Estimates for ideal, clean interfaces

| crystal | functional | remark | work of separation [J/m²] |
|---|---|---|---|
| PdHg(111) (P4/mmm) on WTe2(001) (Pmn2_1) | ML-estimated r²SCAN+rVV10 | - | 1 |
| LaH2(111) (Fm-3m) on NbAu2(10-10) (P6/mmm) | ML-estimated r²SCAN+rVV10 | - | 2.3 |
| Pm-3m ZrRh3(100) on Pm-3m ScF3(110) | ML-estimated r²SCAN+rVV10 | this method failed a lab check: work of separation | 1.1 |
| Cu3Au(111) on TiAl-ended Ti3AlC(111) (antiperovskite structure) | ML-estimated r²SCAN+rVV10 | this method has passed no lab check, and failed one on pairs that react | 3.6 |
| Cmc21 Bi2GeO5(100) on Ibam SiS2(110) | ML-estimated r²SCAN+rVV10 | - | 0.2 |
| Immm Nb3B4(001) on R-3 Y6WO12(01-12) | ML-estimated r²SCAN+rVV10 | this method failed a lab check: work of separation | 1.9 |
| AlP(110) (F-43m) on ScNiSb(110) (F-43m) | ML-estimated r²SCAN+rVV10 | - | 1.5 |
| CuSe2(010) (Pnnm) on Nb5Ge3(101) (I4/mcm) | ML-estimated r²SCAN+rVV10 | - | 3.3 |
| Mo5Ge3(100) (I4/mcm) on Sc3InN(100) (Pm-3m) | ML-estimated r²SCAN+rVV10 | - | 2.4 |
| Ni3Ge(110) (Pm-3m) on Au(110) (Fm-3m) | ML-estimated r²SCAN+rVV10 | - | 3.2 |
| MgH2(110) (P4_2/mnm) on Ba3P4(010) (Fdd2) | ML-estimated r²SCAN+rVV10 | - | 0.6 |
| Mn2Au(103) (I4/mmm) on Mg3Sb2(10-11) (P-3m1) | ML-estimated r²SCAN+rVV10 | this method failed a lab check: work of separation | 1.4 |
| Mg2SiO4(101) (Pnma) on K3Bi(0001) (P6_3/mmc) | ML-estimated r²SCAN+rVV10 | - | 1.4 |
| LaPb3(100) (Pm-3m) on LaNi2(110) (Fd-3m) | ML-estimated r²SCAN+rVV10 | - | 1.9 |
| Sr3SiO(010) (Pnma) on CaPtO3(110) (Cmcm) | ML-estimated r²SCAN+rVV10 | - | 3.3 |
| I-4 Ni3P(101) on P-3m1 Sb2Te(0001) | ML-estimated r²SCAN+rVV10 | - | 1.5 |
| Au(110) (Fm-3m) on Ge2As2Te5(0001) (P-3m1) | ML-estimated r²SCAN+rVV10 | this method failed a lab check: work of separation | 1.1 |
| W(110) (Im-3m) on TlBiS2(0001) (R-3m) | ML-estimated r²SCAN+rVV10 | this method failed a lab check: work of separation | 0.7 |
| Fm-3m Cu(110) on I4/mmm MoSi2(101) | ML-estimated r²SCAN+rVV10 | - | 3.3 |
| Zn(0001) on Ti-ended Ti2SC(0001) (211 MAX structure) | ML-estimated r²SCAN+rVV10 | this method has passed no lab check, and failed one on pairs that react | 3.3 |
| Fm-3m Al(111) on R-3m RbHoS2(0001) | ML-estimated r²SCAN+rVV10 | this method failed a lab check: work of separation | 0.2 |
| CoSi(110) (P2_13) on FeNi3(110) (Pm-3m) | ML-estimated r²SCAN+rVV10 | - | 4.7 |
| ScPt3(111) (Pm-3m) on MgAl2O4(111) (Fd-3m) | ML-estimated r²SCAN+rVV10 | this method failed a lab check: work of separation | 2.9 |
| Co2MnSi(110) (Fm-3m) on PaIr3(100) (Pm-3m) | ML-estimated r²SCAN+rVV10 | - | 4.5 |